A fitted model's guesses for materials that may not exist (not simulated directly)

ML-r²SCAN+rVV10 gives the (210) face of germanium dibromide (GeBr2) (#62) an ionization potential of 6.44 eV. ML-r²SCAN+rVV10 predicts that the (11-20) face of CuSiSbSe (#160) has an ionization potential of 4.87 eV. ML-r2SCAN gives the (101) face of SnSc2Te4 (#12) an ionization potential of 4.87 eV. ML-r²SCAN+rVV10 gives the (001) face of In4Yb3SrBr8Cl4 (#11) an ionization potential of 3.36 eV. ML-r²SCAN+U+rVV10 gives the (001) face of MnNiO6Se (#4) an ionization potential of 7.81 eV. ML-r2SCAN gives the (110) face of AlInNa2Se4 (#121) an ionization potential of 4.34 eV. ML-r2SCAN predicts that the (110) face of ordered Na0.5Li0.5Ge (#227) has an ionization potential of 3.30 eV. ML-r2SCAN predicts that the (100) face of magnesium silicon arsenide (MgSiAs2) (#122) has an ionization potential of 5.09 eV. ML-r²SCAN+rVV10 predicts that the (100) face of PbCaCl4 (#12) has an ionization potential of 7.62 eV. ML-r2SCAN gives the (010) face of Ti2RaO5 (#55) an ionization potential of 5.55 eV. ML-r2SCAN predicts that the (110) face of magnesium gallate (MgGa2O4) (#82) has an ionization potential of 6.88 eV. ML-r2SCAN gives the (001) face of Cu2BaSe2 (#139) an ionization potential of 1.61 eV.